Machine-learning estimates, not calculations

{"formula": "SrSn₂As₂(0001) on A15 W(111)", "xc": "ML-r2SCAN+rVV10", "work per unit area to separate the interface into two free surfaces [J/m2]": 2.7}
{"formula": "Cu(111) on PtSi(111) (MnP structure)", "xc": "ML-r2SCAN+rVV10", "remark": "this method has passed no lab check, and failed one on pairs that react", "reversible work per unit area to separate the interface into two free surfaces [J/m2]": 2.7}
{"formula": "HfSe₃(101) on BaSiN₂(010)", "xc": "ML-r2SCAN+rVV10", "work per unit area to separate the interface into two free surfaces [J/m2]": 0.5}
{"formula": "LuRh₂(100) on Ru₂Si(001)", "xc": "ML-r2SCAN+rVV10", "work per unit area to separate the interface into two free surfaces [J/m2]": 3.9}
{"formula": "NdAlO₃(0001) on PbO(100)", "xc": "ML-r2SCAN+rVV10", "work per unit area to separate the interface into two free surfaces [J/m2]": 0.5}
{"formula": "Pm-3m SmRh(111) on P42/mnm MoO2(100)", "xc": "ML-r2SCAN+rVV10", "work per unit area to separate the interface into two free surfaces [J/m2]": 2.6}
{"formula": "tetragonal PbTiO₃(100) on TiO₂(101) [I4₁/amd]", "xc": "ML-r2SCAN+rVV10", "work per unit area to separate the interface into two free surfaces [J/m2]": 1}
{"formula": "Fm-3m La(110) on P6/mmm LaZn5(0001)", "xc": "ML-r2SCAN+rVV10", "work per unit area to separate the interface into two free surfaces [J/m2]": 2.4}
{"formula": "Au(111) on ZrN(110) (rock salt structure)", "xc": "ML-r2SCAN+rVV10", "remark": "this method has passed no lab check, and failed one on pairs that react", "reversible work per unit area to separate the interface into two free surfaces [J/m2]": 2.9}
{"formula": "IrF₃(011̄2) on Nb₂O₅(100)", "xc": "ML-r2SCAN+rVV10", "work per unit area to separate the interface into two free surfaces [J/m2]": 1.6}
{"formula": "TiB₂(101̄2) on BAsO₄(100)", "xc": "ML-r2SCAN+rVV10", "remark": "this method failed a lab check: work of separation", "work per unit area to separate the interface into two free surfaces [J/m2]": 3}
{"formula": "monoclinic MoO₂(100) on ZnF₂(101)", "xc": "ML-r2SCAN+rVV10", "remark": "this method failed a lab check: work of separation", "work per unit area to separate the interface into two free surfaces [J/m2]": 2.6}
{"formula": "Pmmn Cu3Ge(001) on P-3m1 Ge2As2Te5(0001)", "xc": "ML-r2SCAN+rVV10", "remark": "this method failed a lab check: work of separation", "work per unit area to separate the interface into two free surfaces [J/m2]": 0.9}
{"formula": "Y₂SiO₅(001) (X2 oxyorthosilicate structure)–Pt(111) interface", "xc": "ML-r2SCAN+rVV10", "remark": "this method failed a lab check: a work of adhesion's change between two substrates", "reversible work per unit area to separate the interface into two free surfaces [J/m2]": 1.2}
{"formula": "GaP(111)B on hexagonal ZnS(0001)B", "xc": "ML-r2SCAN+rVV10", "work per unit area to separate the interface into two free surfaces [J/m2]": 0.5}
{"formula": "Fdd2 PdF4(010) on P2/c ScTaO4(010)", "xc": "ML-r2SCAN+rVV10", "work per unit area to separate the interface into two free surfaces [J/m2]": 1.6}
{"formula": "Ag(100) on YGe₃(010)", "xc": "ML-r2SCAN+rVV10", "work per unit area to separate the interface into two free surfaces [J/m2]": 2}
{"formula": "NiSb(101̄0) on hexagonal C(0001)", "xc": "ML-r2SCAN+rVV10", "work per unit area to separate the interface into two free surfaces [J/m2]": 0.3}
{"formula": "TiO2-ended BaTiO₃(001) (cubic perovskite structure)–Mg(0001) interface", "xc": "ML-r2SCAN+rVV10", "remark": "this method failed a lab check: a work of adhesion's change between two substrates", "reversible work per unit area to separate the interface into two free surfaces [J/m2]": 1.6}
{"formula": "K₂Pt(110) on LaGaO₃(001)", "xc": "ML-r2SCAN+rVV10", "work per unit area to separate the interface into two free surfaces [J/m2]": 0.9}
{"formula": "FeNi₃(110) on Ti₃Ge(110)", "xc": "ML-r2SCAN+rVV10", "work per unit area to separate the interface into two free surfaces [J/m2]": 4.4}
{"formula": "GaSb(111)A on RbLaS₂(0001)", "xc": "ML-r2SCAN+rVV10", "work per unit area to separate the interface into two free surfaces [J/m2]": 0.2}
{"formula": "HoRh(110) on tetragonal PbTiO₃(210)", "xc": "ML-r2SCAN+rVV10", "remark": "this method failed a lab check: work of separation", "work per unit area to separate the interface into two free surfaces [J/m2]": 2.4}
{"formula": "Pt(100) on K(111)", "xc": "ML-r2SCAN+rVV10", "work per unit area to separate the interface into two free surfaces [J/m2]": 2}
{"formula": "TlBiS₂(101̄4) on RbTbS₂(101̄4)", "xc": "ML-r2SCAN+rVV10", "work per unit area to separate the interface into two free surfaces [J/m2]": 0.9}
{"formula": "P213 RuSi(100) on Pn-3m SiC2N4(100)", "xc": "ML-r2SCAN+rVV10", "work per unit area to separate the interface into two free surfaces [J/m2]": 1.8}
{"formula": "Pn-3m SiC2N4(100) on P4/nmm PrOI(001)", "xc": "ML-r2SCAN+rVV10", "work per unit area to separate the interface into two free surfaces [J/m2]": 0.3}
{"formula": "Zr-ended Zr₂SnC(0001) (211 MAX structure)–RuAl(110) interface", "xc": "ML-r2SCAN+rVV10", "remark": "this method has passed no lab check, and failed one on pairs that react", "reversible work per unit area to separate the interface into two free surfaces [J/m2]": 4.5}
{"formula": "body-centered cubic W(111) on ZrMo₂(100)", "xc": "ML-r2SCAN+rVV10", "work per unit area to separate the interface into two free surfaces [J/m2]": 5.4}
{"formula": "Rh₂P(100) on Pt₂B(101̄0)", "xc": "ML-r2SCAN+rVV10", "work per unit area to separate the interface into two free surfaces [J/m2]": 4.3}
{"formula": "Ni₂Si(001) on ScAlO₃(100)", "xc": "ML-r2SCAN+rVV10", "remark": "this method failed a lab check: work of separation", "work per unit area to separate the interface into two free surfaces [J/m2]": 1.9}
{"formula": "GaAs(111)A on ZrSe₂(0001)", "xc": "ML-r2SCAN+rVV10", "work per unit area to separate the interface into two free surfaces [J/m2]": 0.5}